Machine-learning estimates, not calculations

At the surrogate r2SCAN+rVV10 level, rhombohedral ZnCO3(10-14) deposited on rhombohedral NaInS2(10-11) shows a work of separation per unit area of 0.4 J/m2. At the surrogate r2SCAN+rVV10 level, Pmmn Cu3Al(100) on Pmc21 ScAlN2(010) [wurtzite (10-10)] (remark: this method failed a lab check: work of separation) shows a work of separation per unit area of 2.2 J/m2. According to surrogate r2SCAN+rVV10, Pm-3m CoAl(110) on I41/amd YVO4(100) (remark: this method failed a lab check: work of separation) has a work of separation per unit area of 1 J/m2. According to surrogate r2SCAN+rVV10, rhombohedral Pt3Te4(0001) deposited on CsCl-type TmTl(110) has a work of separation per unit area of 1.5 J/m2. According to surrogate r2SCAN+rVV10, P-3m1 Ni2In3(0001) on P63mc CdSe(0001)A (remark: this method failed a lab check: work of separation) has a work of separation per unit area of 1.5 J/m2. At the surrogate r2SCAN+rVV10 level, cubic GaAs(100) deposited on rhombohedral CuAlO2(01-12) shows a work of separation per unit area of 0.8 J/m2. At the surrogate r2SCAN+rVV10 level, tetragonal Bi2O2Te(101) deposited on rhombohedral CdCl2(0001) shows a work of separation per unit area of 0.3 J/m2. According to surrogate r2SCAN+rVV10, cubic CuBr(111)A deposited on rhombohedral MgAl2Se4(0001) has a work of separation per unit area of 0.3 J/m2. According to surrogate r2SCAN+rVV10, fcc Pt(111) deposited on B2 YAg(100) has a work of separation per unit area of 5 J/m2. At the surrogate r2SCAN+rVV10 level, tetragonal CuAu(001) deposited on orthorhombic PbZrO3(001) (remark: this method failed a lab check: work of separation) shows a work of separation per unit area of 1.8 J/m2. According to surrogate r2SCAN+rVV10, hexagonal Li3As(10-10) deposited on rhombohedral KErS2(10-14) has a work of separation per unit area of 0.6 J/m2. According to surrogate r2SCAN+rVV10, tetragonal Ca4Sb2O(001) deposited on hexagonal BaNiO3(11-20) has a work of separation per unit area of 1.3 J/m2.